Surrogate-model predictions for real and hypothetical materials (not simulated directly):

- Cd2As2O7 (space group C2/m), (110) surface, from the bulk band edges: ML-HSE06 valence band maximum below the vacuum level 8.19 eV
- ScB<sub>12</sub>/O-terminated diamond (001) contact: ML-r2SCAN areal energy density of the interface -3.61 J/m²
- monoclinic Y<sub>5</sub>Ti<sub>5</sub>Zn<sub>4</sub>Pt<sub>2</sub>N<sub>4</sub> (space group P2<sub>1</sub>/m): ML-r2SCAN, quasi-harmonic to first order r2SCAN-calculated average linear thermal expansivity at T = 300 K 9.5 10⁻⁶/K
- monoclinic KY(AsO<sub>4</sub>)<sub>2</sub> (space group C2/m): ML-r2SCAN electron effective mass 1.96 mₑ
- monoclinic ordered Sr<sub>0.5</sub>Ca<sub>0.5</sub>O<sub>2</sub> (space group C2/m): ML-r2SCANh estimated band gap 4.44 eV
- monoclinic CaSiO<sub>3</sub> (space group C2/c), substitutional Cs impurity at the O site (Cs<sub>O</sub>), Δμ at the growth limit of lowest defect ΔH<sub>f</sub>: ML-r2SCAN with HSE06 band edges (remark: further charges may be stable) formation energy for E<sub>F</sub> in the middle of the band gap 2.84 eV
- monolayer PdSe2 on Al(111): ML-r2SCAN+rVV10 with HSE06 band edges (remark: this method failed a lab check) n-type Schottky barrier 0.93 eV
- ScNi/AlGaAs<sub>2</sub> (001) contact: ML-r2SCAN areal energy density of the interface -0.39 J/m²
- monoclinic Ba<sub>2</sub>GeTe<sub>4</sub> (space group P2<sub>1</sub>/m), at T = 300 K: ML-r2SCAN+rVV10 monoisotopic lattice thermal conductivity 0.54 W/mK
- monoclinic Rh<sub>8</sub>Ti (space group P2<sub>1</sub>/c): ML-r2SCAN ħω_p 4.81 eV
- Ba4CeMn3O12 (space group R-3m): ML-r2SCANh (remark: without LO-TO splitting) highest-frequency Γ mode without LO–TO splitting 765 cm-1
- monoclinic In<sub>2</sub>Te<sub>3</sub>Se<sub>2</sub> (space group Cc), substitutional Pm impurity at the In site (Pm<sub>In</sub>): ML-HSE06 (remark: further charges may be stable; 4f levels left out) (+1/0) thermodynamic transition level above the valence band edge 0.21 eV
- double perovskite Sr<sub>2</sub>InTaO<sub>6</sub>, temperature: 300: ML-r2SCAN isotope-pure κ<sub>ph</sub> at T = 300 K, averaged over directions (BTE, r2SCAN) 4.1 W/mK
- triclinic Pr<sub>8</sub>Cr<sub>7</sub>RhO<sub>24</sub> (space group P-1), (02-3) face: ML-r2SCAN+U (remark: 4f levels left out) valence band maximum below the vacuum level 4.98 eV
- rhombohedral Cu<sub>4</sub>Re<sub>6</sub>Tc<sub>3</sub>Ge<sub>3</sub>O<sub>2</sub> (space group R-3m), (01-12) face: ML-PBEsol E<sub>vac</sub> − E<sub>F</sub> 4.85 eV
- amorphous Hf59Sr27Nb14 oxide: ML-r2SCAN+rVV10 (remark: a learned potential made the glass) mass density (ρ) 7.26 g/cc